Surrogate-model predictions

Q: What does ML-estimated r2SCAN+rVV10 give for Pm-3m CsCl(110) on F-43m AlAs(110)?
A: The work of separation W_sep is 0.36 J/m2.

Task: estimate the ML-estimated r2SCAN+rVV10 result for Im-3m Mo(110) on Pm-3m FeRh(111).
Answer: work of separation W_sep 4.58 J/m2

Q: What does ML-estimated r2SCAN+rVV10 give for the Zr-terminated CaZrO₃(010)–Cu₃Au(111) interface (remark: this method failed a lab check: a work of adhesion's change between two substrates)?
A: The work of separation W_sep is 1.16 J/m2.

Task: estimate the ML-estimated r2SCAN+rVV10 result for rhombohedral As(0001)/monoclinic ZnV₂O₆(201) (remark: this method failed a lab check: work of separation).
Answer: work of separation W_sep 0.41 J/m2